Estimated by a model fitted to DFT

## AlAs in F-43m, B_Al + V_Al complex with charge -3, zinc-blende
ML-predicted r2SCAN results
hopping barrier for long-range diffusion: 2.12 eV

## AlN in P63mc, Mo(i) with charge +4, wurtzite
estimated r2SCAN results
diffusion barrier: 2.12 eV

## β-Ga2O3 in C2/m, Al at a Ga site paired with O on the Ga site
ML-HSE06 results
remark: shallow levels aren't counted
E(+1/0) − E_VBM: 2.46 eV

## GaP, Mo interstitial carrying total charge +2, zinc-blende
ML-estimated HSE06 results
activation energy for migration: 1.33 eV